Surrogate-model predictions

With ML-estimated r2SCAN+rVV10, we obtain for rhombohedral NaScO2(10-14)/cubic rubidium calcium fluoride (100) an ideal work of separation (W_sep) of 1.19 J/m².
Calculations on hexagonal holmium(10-11)/tetragonal niobium phosphide (101) with ML-estimated r2SCAN+rVV10 yield an ideal work of separation (W_sep) of 3.99 J/m².
Calculations on orthorhombic CsCuO(100)/tetragonal AgYTe2(001) with ML-estimated r2SCAN+rVV10 yield an ideal work of separation (W_sep) of 0.65 J/m².
With ML-estimated r2SCAN+rVV10, we obtain for tetragonal Cr5B3(001)/cubic strontium titanate (110) (remark: this method failed a lab check: work of separation) an ideal work of separation (W_sep) of 2.64 J/m².